Estimates, from a fitted model

For each compound: ML-estimated lattice constant a [ångströms]; ML-estimated Debye temperature Θ_D [kelvin]; ML-estimated compression modulus [gigapascals]
FeCrSi (P-62m, #189): 5.619 592 174
Cs0.25Rb0.75MnAs (P4/nmm): 4.418 200 26.5
S2ScPd2.4Pb0.6 (P63/mmc): 5.707 230 103
Zn2SiSnAs4 (I-4, #82): 5.672 314 71
CdCa2Sb (Fm-3m, #225): 7.38 254 41.2
Cu2Ca4NiO4 (P4/ncc, #130): 5.650 403 85
In3Zr5 (P63/mcm, #193): 8.46 266 96
Ti0.99Pd3Te0.01 (P63/mmc, #194): 5.371 369 195
RhZnLiCl6 (P42/mnm, #136): 6.308 237 30.2
CsSbSr (P-62m): 8.37 138 18.8
FeMnP0.77Si0.23 (P-62m, #189): 6.33 477 134
GaY4O3 (P63/mmc, #194): 4.425 426 115
LuGe2Pt2 (I4/mmm, #139): 4.247 186 152
Li2Si3NiS8 (Fd-3m, #227): 10.07 360 48.1
Dy2Ni2In0.68Ga0.32 (P4/mbm, #127): 7.58 259 84
As3In2Ag (Fd-3m, #227): 8.35 210 60
CuFeDySrO5 (P4mm, #99): 3.853 413 118
Pt4Ba3CaO12 (Im-3, #204): 7.34 308 122
Ga2LiTe (Fm-3m, #225): 6.163 213 35.3
NaP3Pb4O12 (R3c, #161): 10.27 280 52
TbCoCe (Fd-3m): 8.78 157 46.4
Yb3Rh4Ga13 (Pm-3n, #223): 7.85 286 111
Pt2SnYb2 (P42/mnm, #136): 7.38 193 112
DyCr6P6 (P6/mmm, #191): 6.187 530 140